We used a machine-learned model to estimate what the named method would give for every value below; these are not calculations or measurements. Some random noise has been added.

Within estimated HSE06, the binding energy (energy released when two neutral defects form a neutral pair) for a defect pair in Si with an extra Pt atom between lattice sites next to a single Te atom replacing Si comes to 0.70 eV.
For the total complex binding energy (summed formation energies of the neutral constituents minus that of the neutral cluster) for a vacancy whose nearest neighbours include one Ga and three Sb in germanium, the estimated HSE06 value is 5.3 eV.
For the trap binding energy (last interstitial only, all species neutral, positive if trapped) for an extra Hf atom between lattice sites attached to a cluster of two Mg substituted next to a vacancy in silicon, the estimated HSE06 value is 2.56 eV.
For the association energy (energy released on pairing, with all species neutral) of Cr substituting for Ge with Cr occupying one Ge site as its nearest neighbour in germanium, estimated HSE06 yields about 2.3 eV.
The estimated HSE06 result for the total complex binding energy (summed formation energies of the neutral constituents minus that of the neutral cluster) of a dopant-vacancy complex of composition CAs3V in germanium is 5.18 eV.
The entry for the W interstitial directly beside the Ag_i defect in germanium records the estimated HSE06 pairing energy (isolated neutral defects minus neutral pair, positive if bound) as 0.6 eV.
For reference, the estimated HSE06 defect binding energy (pair and separate parts all uncharged, positive means bound) for the 1NN complex of Sn on the Si sublattice with the Fe_i defect in SiGe (F-43m) is 0.1 eV.
Applied to an interstitial Ti atom as a nearest neighbour of the Sr-on-Ge substitution in germanium, estimated HSE06 gives the binding energy (drop in energy from two distant neutral defects to one neutral pair) as 2.07 eV.
Turning to a single Be atom replacing Si with substitutional La on the Ge site as its nearest neighbour in SiGe, the estimated HSE06 pair stabilization energy (energy saved by combining two neutral defects into a neutral complex) amounts to 1.47 eV.
For a system consisting of interstitial W and Sr at a site normally held by Si side by side in SiGe, ordered as zinc blende (the real alloy is random), the estimated HSE06 neutral complex binding energy is 2.3 eV.
For the total binding energy (neutral cluster relative to all its separate neutral parts, positive if bound) for a vacancy with one Al and two Mg on neighbouring lattice sites in Ge (Fd-3m), the estimated HSE06 value is 3.1 eV.
The estimated HSE06 number for the binding energy (neutral pair relative to its separate neutral parts, positive if bound) of Fe at an interstitial site and one Zr atom in an interstitial position on neighbouring sites in SiGe, ordered as zinc blende (the real alloy is random) is 1.4 eV.
For the binding energy (separated minus paired, all defects neutral) for a single Li interstitial and the Nb-on-Ge substitution on neighbouring sites in SiGe, ordered as zinc blende (the real alloy is random), the estimated HSE06 value is 0.8 eV.
The complex binding energy (sum of the two neutral formation energies minus that of the neutral pair) obtained with estimated HSE06 for interstitial Ru and the La-on-Si substitution in adjacent positions in the SiGe lattice is 2.16 eV.
With the estimated HSE06 functional, the cluster binding energy (isolated neutral vacancy and dopants minus the neutral cluster) for the vacancy-dopant cluster PIn3V in silicon works out to about 6.7 eV.
